# Machine-learning estimates for materials that may not exist (not first-principles results)

* MoSi₂(110) [I4/mmm] contact to Sr₃GeO(100) [Pnma]: ML-r2SCAN+rVV10 with HSE06 band edges (remark: this method failed a lab check) electron barrier height 0.8 eV
* WFe2Zn [Fm-3m]: ML-r²SCAN Drude plasma energy ħΩ_p 3.2 eV
* amorphous In50Ga50 oxide: ML-r²SCAN (remark: a learned potential made the glass) low-frequency dielectric constant 14
* VN(100)/1L-MoSi₂N₄: ML-r2SCAN+rVV10 work per unit area to rigidly separate the interface 0.4 J m-2
* β-Al0.25In0.5Ga1.25O3/β-Ga2O3 on β-Al0.75Ga1.25O3(010): an ML model of a dielectric-dependent hybrid+SOC (remark: this method failed a lab check) valence band discontinuity ΔEv (positive if higher in β-Al₀.₂₅In₀.₅Ga₁.₂₅O₃) 0.2 eV
* tetragonal CdLi₂Sr₂ [P4/mbm, #127], (310) facet: ML-LDA specific surface energy 0.6 J m-2
* Bi2TeSe2 [P63mc]: ML-DD-r2SCANH with spin-orbit coupling estimated E_gap 0.6 eV
* tetragonal InCu₃Se₄ [I4̄2m, #121]: ML-HSE06 estimated E_gap 0.0 eV
* orthorhombic PtPdNb [Pmmm, #47]: ML-r²SCAN Drude plasma energy ħΩ_p 6.0 eV
* orthorhombic IrMn₂ [Cmcm, #63]: ML-r²SCAN Drude plasma energy ħΩ_p 3.2 eV
* triclinic C₉H₅ClN₂O₂ [P1̄, #2], (011) facet: ML-r²SCAN specific surface energy 0.1 J m-2
* monoclinic Y₂ZnSe₄ [Pc, #7], native Y interstitial, at the defect's most favorable μ limit: ML-r2SCAN with HSE06 band edges (remark: further charges may be stable) formation energy for EF in the middle of the band gap 0.7 eV
* monoclinic V₂BiO₄ [Cc, #9], (111) facet: ML-r²SCAN specific surface energy 0.7 J m-2
* orthorhombic Ni₁₃Ca₄C₄ [Cmmm, #65], (110) facet: ML-r2SCAN+rVV10 specific surface energy 1.8 J m-2
* film of Hf₀.₆Pr₀.₄O₁.₈ on 1L-WSe₂: ML-r2SCAN with hybrid band edges (remark: a learned potential made the glass; this method failed a lab check; 4f levels left out) electron injection barrier 2.4 eV
* R-3m Sr3P2O8(01-12) on Fd-3m C(100): ML-r2SCAN+rVV10 with HSE06 band edges valence band discontinuity ΔEv (positive if higher in Sr₃P₂O₈) -2.2 eV